Surrogate-model predictions

Crystal; Space group; System; Method; Result
wurtzite GaN; P63mc; interstitial Li next to interstitial Li; ML-estimated HSE06; pair binding energy (positive = bound) for Li_{i}^1+ + Li_{i}^1+ → (Li_{i}–Li_{i})^2+ -0.29 eV
alpha-quartz silica; -; iodine-barium pair (I_{O}–Ba_{Si}); estimated HSE06; pair binding energy (positive = bound) for Ba_{Si}^1+ + I_{O}^1+ → (Ba_{Si}–I_{O})^2+ 3.6 eV
4H-silicon carbide; P6_3mc; platinum-silver pair (Pt_{C}–Ag_{C}); ML-estimated HSE06; pair binding energy (positive = bound) for Ag_{C}^0 + Pt_{C}^1+ → (Ag_{C}–Pt_{C})^1+ 1.81 eV